Crystal; Symmetry; Case; Theory; Remark; Result
barium beryllium telluride Ba2BeTe3; Pnma; at 300 K; ML-r2SCAN+rVV10; -; percentage of κ_lat carried by phonon coherences 9.0
CaPdAl4 intermetallic; Cmcm; -; ML-DFT (r2SCAN); -; T_D 451 K
lutetium tin oxide Lu2Sn2O7; Fd-3m; -; ML-DFT (r2SCAN); -; electron Fröhlich coupling constant 1.85
copper gallium selenide CuGaSe2; I-42d; F_Se, in the growth that favours it most; ML-r2SCAN with HSE06 band edges; further charges may be stable; E_f(q = +1, E_F = E_VBM) 0.95 eV
radium lead platinum oxide RaPbPtO3; C2/m; -; ML-DFT (r2SCAN); -; total intensity of the IR-active modes 3712 km/mol
calcium chromium hydride Ca2CrH7; C2/c; -; ML-DFT (r2SCAN); -; valence-band density-of-states effective mass 17.9 m0
Y3Nb3CoSi5Ni7; P-6m2; -; ML-DFT (r2SCAN); -; σ_abs/V for a small spherical nanoparticle in water at λ = 400–700 nm 13.3 μm²/μm³
Mn4PdPt18Rh; Cmmm; -; ML-DFT (r2SCAN); -; degree of spin polarisation at the Fermi energy 2 %
cobalt chromium carbide CoCrC; P-62m; -; ML-DFT (r2SCAN); -; unscreened free-electron (Drude) plasma energy 2.27 eV
P4/mmm K2PtCl4(001) on I4/mmm Ba3In2O6(001); -; -; ML-r2SCAN+rVV10; -; minimum interfacial distance 2.60 Å
Ti2Mn2GaSi12W; P-4m2; -; ML-DFT (r2SCAN); -; ratio of bulk modulus to shear modulus 1.192
amorphous Sn11.5Te10.8Zn7.8Al7.1O62.9; -; -; ML-r2SCAN+rVV10; a learned potential made the glass; average coordination number of the cations 4.81